Estimated by a model fitted to DFT

formula & symmetry & system & method & remark & ε(+4/+3) referenced to the valence band edge [eV] \\
\hline
monoclinic HfO2 & P21/c & first-neighbour pair formed by the K_i defect and an extra Fe atom between lattice sites & surrogate HSE06 & shallow levels aren't counted & 1.59 \\